ML estimates for known or invented materials (not first-principles results).

ML-HSE06 on a learned potential's paths run on LiCa2NSe (P4/mmm), N migration by the vacancy mechanism, charge: -3, path: the easiest finished: activation energy for migration = 1.90 eV
ML-r2SCAN on a learned potential's paths run on Cu3Ge (Pmmn), Cu migration by the interstitial mechanism, path: the easiest finished: activation energy for migration = 0.03 eV
ML-HSE06 on a learned potential's paths run on Bi2S3 (R-3c), Bi migration by the vacancy mechanism, charge: 3, path: the easiest finished: activation energy for migration = 1.07 eV
ML-r2SCAN on a learned potential's paths run on orthorhombic MnCoGe (Pnma, no. 62), migration of the Co interstitial, path: the easiest finished: activation energy for migration = 0.87 eV
ML-HSE06 on a learned potential's paths run on cubic ordered Hg0.25Zn0.75Te (P-43m, no. 215), Zn vacancy hopping, ion charge: 2, path: the easiest finished: activation energy for migration = 1.30 eV
ML-HSE06 on a learned potential's paths run on monoclinic Ga4GeS7 (Pc, no. 7), Ga vacancy hopping, ion charge: 1, path: the easiest finished: activation energy for migration = 1.07 eV
ML-HSE06 on a learned potential's paths run on monoclinic Y3Si2O8Br (C2/c, no. 15), migration of the Br interstitial, ion charge: -1, path: the easiest finished: activation energy for migration = 0.32 eV
ML-r2SCAN on a learned potential's paths run on monoclinic LiSi2N3 (Cc, no. 9), migration of the Si interstitial, ion charge: 2, path: the easiest finished: activation energy for migration = 1.33 eV